| compound | space group | functional | result |
|---|---|---|---|
| intermetallic WRu$_3$ | P$\bar{6}$m2 | ML-r²SCAN | average linear thermal expansion coefficient at 300 K 7 ppm/K |
| YRh | Pnma | ML-r²SCAN | average linear thermal expansion coefficient at 300 K 10 ppm/K |
| intermetallic YCo$_2$Ga$_5$ | Immm | ML-r2SCAN, quasi-harmonic to first order | r²SCAN orientation-averaged coefficient of linear thermal expansion at 300 K 13 ppm/K |
| Pr3Si2B15 | Cmmm | ML-r2SCAN, quasi-harmonic to first order | r²SCAN orientation-averaged coefficient of linear thermal expansion at 300 K 6 ppm/K |
| rubidium strontium cerium oxide (Rb$_2$SrCeO$_4$) | P2/m | ML-r²SCAN | average linear thermal expansion coefficient at 300 K 15 ppm/K |
| Cd$_9$In$_{14}$GeS$_{32}$ | C2/c | ML-r2SCAN+rVV10, quasi-harmonic to first order | r²SCAN orientation-averaged coefficient of linear thermal expansion at 300 K 7 ppm/K |
| lutetium tungsten carbide (LuWC$_2$) | Fd$\bar{3}$m | ML-r²SCAN | average linear thermal expansion coefficient at 300 K 7 ppm/K |
| hafnium nitride (Hf$_5$N$_6$) | C2/m | ML-r2SCAN, quasi-harmonic to first order | r²SCAN orientation-averaged coefficient of linear thermal expansion at 300 K 7 ppm/K |
| iron vanadium carbide (FeVC) | P4/nmm | ML-r2SCAN, quasi-harmonic to first order | r²SCAN orientation-averaged coefficient of linear thermal expansion at 300 K 7 ppm/K |
| intermetallic W$_2$Re$_2$Pt$_3$ | I4/mmm | ML-r2SCAN, quasi-harmonic to first order | r²SCAN orientation-averaged coefficient of linear thermal expansion at 300 K 7 ppm/K |
| Ca$_3$Si$_2$B$_2$O$_{10}$ | P$\bar{4}$2c | ML-r²SCAN | average linear thermal expansion coefficient at 300 K 7 ppm/K |
| titanium indium tin germanide (Ti$_2$In$_7$SnGe$_6$) | C222$_1$ | ML-r²SCAN | average linear thermal expansion coefficient at 300 K 15 ppm/K |